* SrLa2Ta2O9 [Cmc21]: ML-r2SCAN+rVV10 and r2SCAN maximum longitudinal piezoelectric stress coefficient 2.1 C m⁻²
* rhombohedral Ta3GaCa3N8 [R-3m]: ML-r2SCAN me* in the ab plane 0.28 m_0
* monoclinic Ir2Fe7Cr8Ca7 [C2/m]: ML-r2SCAN largest atomic magnetic moment 3.2 μB
* hexagonal BaO [P63/mmc], Ni_Ba, in the growth that favours it most: ML-r2SCAN with HSE06 band edges (remark: further charges may be stable) formation energy (charge +1, Fermi level at VBM) 0.7 eV